{"formula": "PbY", "sg": "P4/mmm, #123", "xc": "ML-DFT (r2SCAN)", "bulk modulus [GPa]": 61}
{"formula": "amorphous Ge36Ni15Se36Te13", "xc": "an ML model of a learned potential", "density ρ [g/cm^3]": 4.71}
{"formula": "AsAl2InN4", "sg": "Pc", "xc": "ML-r2SCANh", "enthalpy of formation [eV/atom]": -0.69}
{"formula": "amorphous Si71Ba29 oxynitride with 24% N", "xc": "ML-r2SCAN+rVV10", "remark": "a learned potential made the glass", "modulus of elasticity [GPa]": 72}
{"formula": "Cu2B2O3I2", "sg": "P321, #150", "xc": "ML-DFT (r2SCAN)", "m_h* [m_e]": 1.81}
{"formula": "non-crystalline 57Ta2O5–34.7HfO2–8.3La2O3 (mol%)", "xc": "ML-r2SCAN+rVV10", "remark": "a learned potential made the glass", "per-atom formation energy [eV/atom]": -3.25}
{"formula": "amorphous Ge69Sn26Mg5 oxide", "xc": "ML-r2SCAN+rVV10", "remark": "a learned potential made the glass", "density ρ [g/cm^3]": 4.58}
{"formula": "Ni on CdS(10-10)", "xc": "ML-DFT (r2SCAN)", "interfacial energy [J/m2]": 1.12}
{"formula": "ScNaCs2F6", "sg": "Fm-3m, #225", "case": "Sm at the Na position (SmNa)", "xc": "ML-r2SCAN with HSE06 band edges", "remark": "further charges may be stable; 4f levels left out", "trap level E_t − E_v (1-/0) [eV]": 8.36}
{"formula": "CsCaInS3", "sg": "Pnma", "case": "(011) surface, from the bulk band edges", "xc": "ML-hybrid DFT (HSE06)", "valence band maximum below the vacuum level [eV]": 5.21}
{"formula": "stack of two La2PBr2 monolayers", "xc": "ML-r2SCAN+rVV10", "remark": "this method failed a lab check", "work of separation W_sep [J/m2]": 0.203}
{"formula": "body-centered cubic nickel", "case": "dilute P solute", "xc": "ML-DFT (r2SCAN)", "solution energy E_sol (elemental solute reference) [eV]": -0.98}
{"formula": "Zn3Ag5", "sg": "P4/mmm, #123", "xc": "ML-DFT (r2SCAN)", "predicted bandgap energy [eV]": 0.00}
{"formula": "HoCsAs2O7", "sg": "P21/c, #14", "case": "T = 300 K", "xc": "ML-DFT (r2SCAN)", "isotope-pure lattice thermal conductivity (LTC) [W/mK]": 0.93}
{"formula": "InSb/In0.125Al0.875Sb on InAs0.5625P0.4375(110)", "xc": "ML-HSE06 with spin–orbit coupling", "remark": "this method failed a lab check", "band offset VBM(first layer) − VBM(second layer) [eV]": 0.66}
{"formula": "Be2SnSiP4", "sg": "I-4", "xc": "ML-DFT (r2SCAN)", "high-frequency dielectric constant": 9.3}